Estimated by a model fitted to DFT

* GaN, Cl_N-Crᵢ complex: ML-predicted HSE06 hybrid DFT binding energy (positive if they attract) (between neutral defects) 0.53 eV
* baddeleyite-type HfO₂, P_Hf-Niᵢ complex: surrogate HSE06 hybrid DFT binding energy (positive if they attract) (Fermi level at the conduction band's bottom) 1.46 eV
* hexagonal La₂O₃ [P-3m1, No. 164], As_La-V_La complex: ML-predicted HSE06 hybrid DFT binding energy (positive if they attract) (As_La(+2) + v_La(-3) → As_La–v_La(-1)) 1.18 eV
* HfZrO₄ [Pc, No. 7], Ca_Hf-Ti_Hf complex, an ordered alloy: ML-predicted HSE06 hybrid DFT binding energy (positive if they attract) (Ca_Hf(0) + Ti_Hf(+1) → Ca_Hf–Ti_Hf(+1)) 0.5 eV
* diamond cubic Si [Fd-3m], interstitial Cl next to interstitial Ni: ML-HSE06 hybrid DFT binding energy (positive if they attract) (Cl_i(+1) + Ni_i(0) → Cl_i–Ni_i(+1)) 0.27 eV
* β-Ga₂O₃, Mg_Ga-Nᵢ complex: ML-HSE06 hybrid DFT binding energy (positive if they attract) (Mg_Ga(-1) + N_i(0) → Mg_Ga–N_i(-1)) 0.2 eV
* α-quartz SiO₂, Zn_Si-Cuᵢ complex: ML-predicted HSE06 hybrid DFT binding energy (positive if they attract) (between neutral defects) 7.43 eV
* 4H-SiC, B_C-F_C complex: ML-estimated HSE06 hybrid DFT binding energy (positive if they attract) (B_C(-1) + F_C(+1) → B_C–F_C(0)) 1 eV
* diamond-cubic Ge [Fd-3m], Al on Ge's site next to K on Ge's site: ML-estimated HSE06 hybrid DFT binding energy (positive if they attract) (Fermi level at the conduction band's bottom) 0.12 eV